Estimates, from a fitted model

For each compound: ML-estimated volume per atom [Å^3]; ML-estimated volume modulus [GPa]; ML-estimated Debye temperature [K]; ML-estimated melting point [K]
Fe0.2Pd0.8Ga5 (I4/mcm, no. 140): 16.88 90 301 650
Ho2MgO4: 13.07 140 439 2400
Hg0.98Sc0.02H6C6N2Cl2O: 12.63 12 203 500
NbO3 (P21/c): 12.13 100 470 1600
O2H12C3Se7N2: 14.28 11 193 440
Ba3Sb4S9: 27.6 26 203 1100
DyBPt: 15.97 160 258 2000
Mn6N7NaO24: 12.34 42 329 720
CrLaY2O6: 12.95 160 484 2600
TaW1.76B0.24: 15.65 300 332 2900
Pt3Sb: 16.34 200 206 1500
CaH2SO5 (Pbca): 10.89 46 411 860
ZnLaCsS3: 28.8 27 204 1400
CuEu2Se2S2O14: 13.52 51 312 930
ErC3O9: 14.46 42 316 820
Zr2HfS6: 22.5 37 253 1700